Machine-learning estimates, not calculations

formula, space group, system, method, remark, result
sapphire (alumina), -, copper at an interstitial site adjacent to germanium incorporated on the aluminum sublattice (Cu_i–Ge_Al), ML-HSE06, -, binding energy of the complex for (Ge_Al–Cu_i)⁰ formed from Ge_Al⁻¹ + Cu_i⁺¹ (energy released on pairing) 1.21 eV
c-silicon, -, iron at an interstitial site adjacent to chlorine at an interstitial site (Fe_i–Cl_i), surrogate HSE06, -, binding energy of the complex for neutral defects (energy released on pairing) 0.7 eV
4H-SiC, P63mc, Cl on C's site next to interstitial K, ML-predicted HSE06, shallow levels aren't counted, acceptor level (-1/0) above E_v 3.11 eV
magnesium oxide, Fm-3m, hydrogen at an interstitial site adjacent to hydrogen at an interstitial site (H_i–H_i), ML-predicted HSE06, -, binding energy of the complex for neutral defects (energy released on pairing) 3.43 eV
HZO, Pc, "titanium incorporated on the hafnium sublattice adjacent to indium incorporated on the zirconium sublattice (TiHf–InZr), alloy with ordered site occupancy", ML-predicted HSE06, -, binding energy of the complex for E_F at midgap (energy released on pairing) 0.14 eV
hafnium oxide, Pca21, "vacancy-mediated tellurium diffusion on the oxygen sublattice, polar orthorhombic, +2 charge state", ML-r2SCAN, -, migration barrier 2.33 eV
wurtzite aluminum nitride, P63mc, lutetium incorporated on the aluminum sublattice adjacent to lithium incorporated on the aluminum sublattice (LuAl–LiAl), ML-estimated HSE06, -, binding energy of the complex for (Li_Al–Lu_Al)⁺² formed from Li_Al⁺¹ + Lu_Al⁺¹ (energy released on pairing) 0.56 eV
monoclinic gallium oxide, -, nickel at an interstitial site adjacent to fluorine incorporated on the oxygen sublattice (Ni_i–F_O), ML-predicted HSE06, -, binding energy of the complex for (F_O–Ni_i)⁺³ formed from F_O⁺¹ + Ni_i⁺² (energy released on pairing) -0.88 eV